Machine-learning estimates, not calculations

V3B4 (001) grown on NbP (001) by ML-predicted r2SCAN+rVV10 → interface separation energy 4.37 J/m2